This document contains no calculations or measurements, only machine-learned estimates of what each named method would give. Some random noise has been added.

Modelling the copper–silver complex (Cu_Ge–Ag_i) in α-Ge with ML-HSE06, one finds that the complex binding energy for neutral pair from neutral constituents (energy released on pairing) is 1.4 eV.
Density functional theory with ML-HSE06 puts the binding energy of the complex (neutral defects, energy released on pairing) for Sr-site C next to a vanadium interstitial in tetragonal SrTiO3 at about 4.3 eV.
We consider interstitial Ag at the junction of W (bcc) and Ge(111) (remark: an idealized interface), for which the ML-r2SCAN best-site segregation energy (interface minus semiconductor interior) is -1.4 eV.
The value we adopt for the ML-r2SCAN interface segregation energy (referenced to the dopant inside the semiconductor, negative if the best interface site attracts it) of N substituting for Si at the plane of contact between LaNi3 (relaxed from COD 1539220) and Si(111) (remark: an idealized interface) is -3.0 eV.
For an overlayer of La(001) on Hf-ended orthorhombic perovskite-structured SrHfO3(101) with 3.8 B atoms per square nanometre at the buried interface (remark: not checked against measurements), we find the ML-r2SCAN relaxed work of separation to be 1.3 J m-2.
[ML-r2SCAN+rVV10] The relaxed work of adhesion for TaN(110) (rock salt type) covered first with 1.1e15 O atoms per square centimetre and then with Co(0001) (remark: this method has passed no lab check, and failed one on pairs that react) is 1.15 J m-2.
